Neural-network predictions for known or invented materials:

With ML-r2SCAN, we obtain for Al₃SnB [#127] an absorptive part of the interband relative permittivity at 0.75 eV of 55.
With ML-r2SCAN, we obtain for Mg₄Pt₃Ga₂ [#1] a cohesive energy E_c of 4.01 eV atom⁻¹.
With ML-r2SCAN, we obtain for V2Pt6Ag [C2/m] an E_coh with spin-orbit coupling of 5.17 eV atom⁻¹.
Calculations on AgNpBr6 [P2221] with ML-r2SCAN+rVV10 shifted to the HSE06 gap yield a n_∞ of 2.40.